Estimates, from a fitted model

K3SeO3N sample notes — ML-estimated index n should be 1.57.